Surrogate-model predictions

| Compound | Functional | Remark | Work of separation [J/m²] |
|---|---|---|---|
| hexagonal MgB2(10-10) covered by β-WP2(111) | estimated r2SCAN+rVV10 | - | 3.02 |
| orthorhombic LaYO3(001) covered by anti-bixbyite Mg3P2(110) | estimated r2SCAN+rVV10 | - | 1.71 |
| cubic ScPt(111) covered by hexagonal LaZn5(0001) | estimated r2SCAN+rVV10 | - | 2.75 |
| fcc Pd(111) covered by hexagonal Mg(10-11) | estimated r2SCAN+rVV10 | - | 3.64 |
| rhombohedral CaGa2As2(10-14) covered by Td-WTe2(001) | estimated r2SCAN+rVV10 | this method failed a lab check: work of separation | 0.41 |
| tetragonal Hf3Ge2(110) covered by hexagonal NbAu2(10-10) | estimated r2SCAN+rVV10 | - | 4.32 |
| C2/m Nb6C5(11-1) on Pmc21 AlInN2(100) [wurtzite (11-20)] | estimated r2SCAN+rVV10 | this method failed a lab check: work of separation | 2.51 |
| α-Zn2SiO4(21-31) covered by TaN(10-10) [P-6m2] | estimated r2SCAN+rVV10 | this method failed a lab check: work of separation | 1.03 |